Formula  Symmetry  System  Theory  Remark  Result
Sm2MgBeTeO7  Pbam  -  ML-r2SCAN meta-GGA  -  formation energy -2.79 eV/atom
amorphous silicon aluminum scandium oxynitride (Si0.72Al0.16Sc0.12O1.132N0.485)  -  -  ML-r2SCAN meta-GGA  a learned potential made the glass  predicted gap with tail states 3.22 eV
TiTaCo  Fmmm  -  ML-r2SCAN meta-GGA  -  predicted band gap 0.00 eV
a-Se0.48Ge0.4Te0.12  -  -  ML-r²SCAN+D3  a learned potential made the glass  formation energy -0.12 eV/atom
Pt3Sc/a-Al2O3  -  -  ML-r2SCAN meta-GGA  a learned potential made the glass; this method failed a lab check  effective work function 4.67 eV
CoSi2(111)/1L HfSe2 junction  -  -  ML-r²SCAN+rVV10 with HSE06 band edges  this method failed a lab check  electron barrier 0.29 eV
MoO(OH)  R3m  -  ML-r²SCAN+U, with HSE06's ε∞  -  static dielectric constant 8.3
RhSn2 on AlGaN2(10-10)  -  -  ML-r2SCAN meta-GGA  -  interface energy 1.91 J/m²
P63/mmc Zr2N2S(0001) on Amm2 BaTiO3(100)  -  -  ML-r²SCAN+rVV10 with HSE06 band edges  -  valence offset (film less substrate) 1.99 eV
Fm-3m Pt(100) on Pnma CaTiO3(100), fit 2  -  -  ML-r²SCAN+rVV10  this method failed a lab check  work of separation 1.35 J/m²
Na4CeNp3S8  R-3m  (21-31) surface  ML-r2SCAN meta-GGA  -  ionization energy 3.14 eV
GaAs(110) (F-43m) on SiSe2(010) (Ibam)  -  -  ML-r²SCAN+rVV10 with HSE06 band edges  -  valence offset (film less substrate) 1.21 eV
DyPtGe3  I4mm  -  ML-r2SCAN meta-GGA  -  shear modulus 31.8 GPa
CsFr2AuO  P4/mmm  -  ML-r²SCAN+rVV10  -  formation energy -0.75 eV/atom
NaHfSe2(11-26) slab  R-3m  -  ML-r2SCAN meta-GGA  -  work function 3.02 eV
Hf3Ge2/SiGe(110)  -  -  ML-r2SCAN meta-GGA  -  interface energy 0.90 J/m²